| Crystal | Symmetry | Case | Theory | HSE06+D4 adsorption energy of hydrogen [eV] |
|---|---|---|---|---|
| HgNi₃CdZn₃S₈ | Immm, no. 71 | (103) surface plane | an ML model of the study of adsorption in HSE06+D4 (starting from r²SCAN's structures) | -0.38 |